Estimated by a model fitted to DFT

According to surrogate HSE06, P on La's site next to a vacancy of La in hexagonal La2O3 has a stabilization energy of the pair in P_La(-3) + v_La(-3) → P_La–v_La(-6) of -0.82 eV.
According to estimated HSE06, molybdenum substituting for tungsten next to a titanium atom occupying a tungsten site in 2H-WS2 (P63/mmc) has a complex binding energy with E_F at the conduction band's bottom of -0.19 eV.
According to surrogate HSE06, the H interstitial and Hf substituting for W side by side in 2H-WSe2 (P63/mmc) has a binding energy for E_F pinned at the valence band's top of 0.54 eV.
According to ML-predicted HSE06, Cl on N's site next to a vacancy of Ga in wurtzite GaN (P63mc) (remark: shallow levels aren't counted) has a transition level above valence band (+1/0) of 1.01 eV.
According to ML-predicted HSE06, the 1NN complex of a single Y atom replacing Sr with the Fe_Ti substitutional defect in tetragonal SrTiO3 has a pair binding energy at total charge +1 of -0.01 eV.
According to estimated HSE06, F on the O site next to Na replacing a Hf atom in baddeleyite-type HfO2 (remark: shallow levels aren't counted) has a location of ε(+2/+1) above the valence band edge of 0.29 eV.
According to ML-predicted HSE06, a nearest-neighbor pair of sodium in place of one boron atom and copper replacing a boron atom in h-BN (P63/mmc) has a binding energy for all-neutral constituents of 1.91 eV.
At the estimated HSE06 level, a N_O substitution beside a Fe_Al substitution in alpha-Al2O3 (R-3c) shows a binding energy for all-neutral constituents of 0.58 eV.
At the ML-estimated r2SCAN level, the +3 state of Mn interstitial in quartz-type GeO2 shows a hopping barrier for long-range diffusion of 0.43 eV.
According to surrogate HSE06, an empty N lattice site with the N vacancy as its nearest neighbour in sinoite (Si2N2O) (remark: shallow levels aren't counted) has a transition level above valence band (-1/-2) of 4.52 eV.
At the ML-estimated HSE06 level, an interstitial Cu atom with the Pd_Si substitutional defect as its nearest neighbour in silicon (remark: shallow levels aren't counted) shows a 0/-1 level relative to the VBM of 0.85 eV.
According to surrogate HSE06, B migration by the interstitial mechanism in Cu2O (Pn-3m) (cuprite, charge -1) has a diffusion barrier of 1.22 eV.
At the ML-HSE06 level, a K atom at an interstitial site paired with interstitial Na in low quartz (SiO2) shows a pair binding energy at total charge +2 of -0.96 eV.
At the surrogate HSE06 level, the first-neighbour pair formed by Cl at an interstitial site and the Na_i defect in zinc-blende GaP (F-43m) shows a pair binding energy (Cl_i(-1) + Na_i(+1) → Cl_i–Na_i(0)) of 0.65 eV.
According to estimated HSE06, one P atom in place of a host In atom paired with one C atom in place of a host In atom at nearest-neighbour distance in zinc-blende InP (F-43m) (remark: shallow levels aren't counted) has a transition level above valence band (+1/-1) of 1.34 eV.
According to ML-HSE06, Ca replacing a Ga atom next to Re on the Zn site in InGaZnO4 (P2/m) (an ordered alloy) has a complex binding energy, Ca_Ga(-1) + Re_Zn(+2) → Ca_Ga–Re_Zn(+1) of 0.78 eV.
According to ML-predicted r2SCAN, Mn on interstitial sites in charge state +1 in CdTe (F-43m) (zinc-blende) has a migration barrier of 0.51 eV.
According to ML-predicted HSE06, W atom at an interstitial site in the +3 charge state in rhombohedral LaAlO3 has a migration energy of 2.3 eV.
At the ML-estimated HSE06 level, a nearest-neighbor pair of a beryllium atom at an interstitial site and substitutional boron on the silicon sublattice in 4H-SiC shows a binding energy (positive if they attract) (between neutral defects) of 3.38 eV.
At the ML-HSE06 level, P_i [+3] in Y2O3 (Ia-3) (bixbyite) shows a migration barrier of 1.78 eV.
At the ML-HSE06 level, B on Mg's site next to interstitial N in periclase (MgO) (remark: shallow levels aren't counted) shows a transition level above valence band (+3/+2) of 0.97 eV.
At the ML-r2SCAN level, vacancy-mediated vanadium diffusion on the germanium sublattice in germanium (doubly positive) shows a migration barrier of 1.21 eV.
At the ML-HSE06 level, the 1NN complex of substitutional Ti on the Zn site with F substituting for O in wurtzite ZnO shows a binding energy of the complex formed via F_O(+1) + Ti_Zn(+2) → F_O–Ti_Zn(+3) of -1.22 eV.
According to ML-estimated HSE06, the C-on-O substitution in the first coordination shell of substitutional C on the Zr site in monoclinic ZrO2 (remark: shallow levels aren't counted) has a +6/+4 ionization level above the VBM of 1.77 eV.